Neural-network predictions for possibly hypothetical materials (not calculations):

formula  theory  remark  electron barrier [eV]
hexagonal NbSi2(10-10)/cubic SrF2(110) contact  ML-r2SCAN+rVV10 with HSE06 band edges  this method failed a lab check  2.21
cubic LaMg(100)/B1 LiF(100) contact  ML-r2SCAN+rVV10 with HSE06 band edges  this method failed a lab check  3.90
P63/mmc AlTi4N3(0001) on Fm-3m KH(100)  ML-r2SCAN+rVV10 with HSE06 band edges  this method failed a lab check  0.40
A15 Nb3Au(111)/Sb2TeS2(0001) [R3m] contact  ML-r2SCAN+rVV10 with HSE06 band edges  this method failed a lab check  0.11
R-3m Sb(0001) on P63/mmc InSe(0001)  ML-r2SCAN+rVV10 with HSE06 band edges  this method failed a lab check  -0.20
Fm-3m Ag(110) on R-3c TeO3(11-20), fit 2  ML-r2SCAN+rVV10 with HSE06 band edges  this method failed a lab check  -0.08
face-centered cubic Au(111)/cubic CoAl2O4(100) contact, lattice match 2  ML-r2SCAN+rVV10 with HSE06 band edges  this method failed a lab check  2.73
orthorhombic Ag3Sn(100)/polar orthorhombic ZrO2(210) contact, lattice match 2  ML-r2SCAN+rVV10 with HSE06 band edges  this method failed a lab check  1.96
cubic Ba3SnO(111)/cubic CdF2(111) contact  ML-r2SCAN+rVV10 with HSE06 band edges  this method failed a lab check  0.05
orthorhombic Mo2C(010)/cubic ErNiSb(110) contact  ML-r2SCAN+rVV10 with HSE06 band edges  this method failed a lab check; 4f levels left out  0.23
P4/mmm NbIr(101) on Pnma CaSc2O4(001)  ML-r2SCAN+rVV10 with HSE06 band edges  this method failed a lab check  1.30
hcp Er(10-11)/orthorhombic AlGaN2(010) [wurtzite (10-10)] contact  ML-r2SCAN+rVV10 with HSE06 band edges  this method failed a lab check; 4f levels left out  1.73
hexagonal Nb2GaC(0001)/tetragonal Ba2ZnN2(110) contact  ML-r2SCAN+rVV10 with HSE06 band edges  this method failed a lab check  -0.07
cubic FeCo(110)/B1 LiF(100) contact  ML-r2SCAN+rVV10 with HSE06 band edges  this method failed a lab check  5.52
Pa-3 PdAs2(100) on I4/mmm Ca4As2O(001)  ML-r2SCAN+rVV10 with HSE06 band edges  this method failed a lab check  1.14
NaCl-type TbAs(100)/tetragonal AlGaAs2(001) [zincblende (100)] contact  ML-r2SCAN+rVV10 with HSE06 band edges  this method failed a lab check; 4f levels left out  1.44